# Properties predicted by machine learning for real and hypothetical materials

orthorhombic Na2LiIn3Ge3O12 in Pnma by ML-DFT-r2SCAN => estimated bandgap energy 3.04 eV